Learned estimates of DFT results for possibly hypothetical materials

* AuYTe<sub>2</sub> (11-20) surface (No. 156): ML-r²SCAN surface energy 0.4 J/m2